Rough figures, taken from calculations and perturbed at random.

When H as an interstitial at the interface of InAs on GaSb(001) (1.33×10¹⁴ per cm²) is treated with approximate r2SCAN, the energy relative to the main interface site (as an interstitial, in the interior of GaSb) is 0.0 eV.
The entry for S in place of Ge or Si at the interface of Si0.5Ge0.5 on Si(110) (1.19×10¹⁴ per cm²) (remark: the alloy is an ordered stand-in) records the approximate HSE06 energy relative to the main interface site (as an interstitial, in the interface) as -0.27 eV.
If you need the energy relative to the main interface site (in place of Ge, in the interior of Ge) for an interfacial Al_Ge or Al_Si defect in the Ge/Si(110) heterostructure (areal density 1.59 × 10¹⁴ cm⁻²), approximate HSE06 gives about -0.07 eV.
As for As- or P-site C at the In₀.₅Al₀.₅As-on-InP(001) interface (areal density 1.43 × 10¹⁴ cm⁻²), the energy relative to the main interface site (in place of As, in the interior of In0.5Al0.5As) with approximate r2SCAN comes out at -0.18 eV.
Here the energy relative to the main interface site (in place of Ge, in the second atomic layer of Ge) for Te in place of Ge at the interface of GaAs on Ge(001) (1.55×10¹⁴ per cm²) is given by approximate r2SCAN as 0.02 eV.
When substitutional As on Ge or Si sites at the Ge/Si₀.₂₅Ge₀.₇₅(001) interface (areal density 1.59 × 10¹⁴ cm⁻²) (remark: the alloy is an ordered stand-in) is treated with approximate HSE06, the energy relative to the main interface site (in place of Ge, in the interior of Si0.25Ge0.75) is about 0.00 eV.
Note that the approximate r2SCAN energy relative to the main interface site (as an interstitial, in the interior of GaSb) for InAs on GaSb(001) with Cu incorporated interstitially at the interface (areal density 1.33 × 10¹⁴ cm⁻²) is about 0.1 eV.
Approximate HSE06 | In in place of Al or Ga at the interface of AlN on GaN(0001) (2.85×10¹⁴ per cm²) | energy relative to the main interface site (in place of Al, in the second atomic layer of AlN) | about 0.0 eV
The approximate r2SCAN value of the energy relative to the main interface site (in place of Ge, in the first atomic layer of Ge) for the GaAs/Ge(001) heterojunction with C replacing an interfacial Ge atom (areal density 1.55 × 10¹⁴ cm⁻²) is about 0.87 eV.
Density functional theory with approximate r2SCAN puts the energy relative to the main interface site (in place of Ge, in the first atomic layer of Ge) for an interfacial Al_Ge or Al_Si defect in the Ge/Si(111) heterostructure (areal density 1.95 × 10¹⁴ cm⁻²) at 0.1 eV.
Going by approximate r2SCAN, the energy relative to the main interface site (in place of Ge, in the first atomic layer of Si0.5Ge0.5) for Sb replacing Ge or Si at the interface between Si₀.₅Ge₀.₅ and the Si(110) substrate (areal density 1.19 × 10¹⁴ cm⁻²) (remark: the alloy is an ordered stand-in) should be 0.0 eV.
The value we adopt for the approximate HSE06 energy relative to the main interface site (in place of Ge, in the interior of Si0.25Ge0.75) of substitutional N on Ge or Si sites at the Ge/Si₀.₂₅Ge₀.₇₅(001) interface (areal density 1.59 × 10¹⁴ cm⁻²) (remark: another sort of site lies lower; the alloy is an ordered stand-in) is about 0.0 eV.
Estimated energy relative to the main interface site (in place of Ge, in the interior of Ge) for substitutional Sn on Ge or Si sites at the Ge/Si₀.₂₅Ge₀.₇₅(001) interface (areal density 1.59 × 10¹⁴ cm⁻²) (remark: the alloy is an ordered stand-in) (approximate r2SCAN): 0.05 eV.
The approximate HSE06 prediction for the energy relative to the main interface site (as an interstitial, in the interior of Si0.5Ge0.5) of Li as an interstitial at the interface of Si0.5Ge0.5 on Si(001) (1.69×10¹⁴ per cm²) (remark: the alloy is an ordered stand-in) is -0.01 eV.
